According to ML-DFT-r2SCAN, orthorhombic CaCu7F16 (#61) has a mean electron effective mass of 18.5 m_e.

According to ML-DFT-r2SCAN, the tetragonal Ta6Cu8N6O5(1 0 0) surface (#99) has a surface energy of 1.35 J/m2.

According to ML-DFT-HSE06, cubic RhSbF6 (#225) has a predicted band gap of 3.13 eV.

At the ML-DFT-r2SCAN level, the (104) surface of NbRh2Be (Amm2) shows a work function of 4.62 eV.

At the ML-r2SCAN+rVV10 with HSE06 band edges level, a bromine substitutional on tellurium in rhombohedral GaGeTe (gallium germanium telluride) (#166) (defect formation energy minimized over growth conditions) (remark: further charges may be stable) shows a formation energy with Fermi level in mid gap of 1.01 eV.

According to ML-DFT-r2SCAN, the (111) surface of ZrCd (Pm-3m) has a work function of 3.76 eV.

At the ML-r2SCAN+rVV10 with HSE06 band edges level, a film of orthorhombic AuSn4(001) on tetragonal Ba3TiS5(001) (remark: this method failed a lab check) shows an electron barrier of 0.78 eV.

According to ML-HSE06 + spin-orbit coupling, CdSe/Hg0.3125Cd0.6875S0.5625Se0.4375 on InAs(001) (remark: this method failed a lab check) has a hole barrier from the first layer into the second of -0.01 eV.

According to ML-DFT-r2SCAN, monoclinic ScGaAl2O6 (#15) (for T = 300 K) has an isotopically pure lattice thermal conductivity of 8.5 W/(m K).

At the ML-r2SCAN+rVV10 on a learned potential's paths level, strontium diffusing interstitially in tetragonal SrTe2 (#140) (ion charge: 2, path: the easiest) shows a migration barrier of 0.22 eV.

At the ML-DFT-r2SCAN level, tetragonal Ca2TaGe6N11 (#100) shows a predicted band gap of 2.94 eV.

At the ML-HSE06 + spin-orbit coupling level, the junction between In0.125Ga0.875As0.625Sb0.375 and gallium antimonide, (001) orientation, at the in-plane lattice constant of AlSb (remark: this method failed a lab check) shows an electron barrier from the first layer into the second of 0.57 eV.

At the ML-DFT-PBEsol level, triclinic La2In3AlN6 (#1) shows a static dielectric constant of 20.7.

At the ML-DFT-r2SCAN level, ScAlN2O8 (P-1) shows a predicted band gap of 3.78 eV.

According to ML-DFT-r2SCAN, rhombohedral Nb10Si6B (#148) has a shear modulus of 130 GPa.

According to ML-DFT-r2SCAN, orthorhombic BaAu3In2 (#63) has a formation energy of -0.57 eV/atom.

At the ML-r2SCAN with HSE06 band edges level, a HfNi2Ga contact on aluminum nitride (0001) (remark: this method failed a lab check) shows an electron barrier of 2.44 eV.

According to ML-DFT-r2SCAN, orthorhombic LaMgGe (#62) has a formation energy of -0.69 eV/atom.

According to ML-r2SCAN with HSE06 band edges, a gallium self-interstitial in monoclinic Ga3YN4 (#6) (remark: further charges may be stable) has a transition level above valence band (+1/0) of 2.72 eV.

According to ML-r2SCAN with HSE06 band edges, a niobium substitutional on hafnium in orthorhombic NaHf2N3 (#70) (remark: further charges may be stable) has a transition level above valence band (+1/0) of 1.92 eV.

According to ML-r2SCAN+rVV10, the triclinic KCdSiSb2(1 0 0) surface (#2) (from the bulk band edges) has an ionization energy of 2.93 eV.

According to ML-r2SCAN with HSE06 band edges, a hydrogen substitutional on oxygen in triclinic Ca2ZrTiSi2O10 (#2) (defect formation energy minimized over growth conditions) (remark: further charges may be stable) has a formation energy with Fermi level in mid gap of -0.21 eV.

According to ML-r2SCAN+rVV10 with HSE06 band edges, Nd on Cd's site in Cd2Ge2As3P (C2) (remark: further charges may be stable; 4f levels left out) has a transition level above valence band (+1/0) of 0.79 eV.

According to ML-DFT-HSE06, a palladium substitutional on magnesium in orthorhombic Ba2MgAs2 (#36) (remark: further charges may be stable) has a transition level above valence band (+1/0) of 0.18 eV.

At the ML-DFT-r2SCAN level, orthorhombic GdBiO3 (#40) shows an electronic permittivity by r2SCAN of 4.66.

According to ML-r2SCAN+rVV10 with HSE06 band edges, R-3m Bi(01-12) on R-3m MgAl2Se4(0001), fit 2 (remark: this method failed a lab check) has an electron barrier of 0.53 eV.

At the ML-DFT-r2SCAN level, orthorhombic GaCoI4 (#52) shows a formation energy of -0.39 eV/atom.

According to an ML model of the study of a defect (r2SCAN, against HSE06's band edges), interstitial Mn in CuHg2AlTe4 (Pmn21) (remark: further charges may be stable) has a defect's formation energy in mid-gap, under the growth that favours it of 1.31 eV.

At the ML-DFT-HSE06 level, triclinic Li13Nb2In6As10 (#2) shows a predicted band gap of 0.10 eV.

According to ML-r2SCAN+rVV10, triclinic AsTeSe2 (#1) has a bulk modulus of 10.5 GPa.

At the ML-r2SCAN+U+rVV10 level, the tetragonal KCuNiF6(0 0 1) surface (#129) shows a surface energy of 0.63 J/m2.

At the ML-r2SCAN+rVV10 level, the (001) surface of HfAgAs6 (P4/mmm) shows a work function of 4.77 eV.